Estimated by a model fitted to DFT

wurtzite AlN, first-neighbour pair formed by As substituting for N and Ti at a site normally held by Al by ML-HSE06 => charge-conserving binding energy for As_N(0) + Ti_Al(+1) → As_N–Ti_Al(+1) 0.47 eV
4H-SiC, Ga_C-I_Si complex by ML-HSE06 => binding energy for all-neutral constituents 2.77 eV